Surrogate-model predictions

## Fm-3m Au(100)/Pm-3m TmAu(100)
ML-r2SCAN+rVV10 results
work of separation: 3.41 J/m²

## P2_1/c La2Si2O7(001)/Fd-3m Ge(111)
ML-r2SCAN+rVV10 results
work of separation: 1.08 J/m²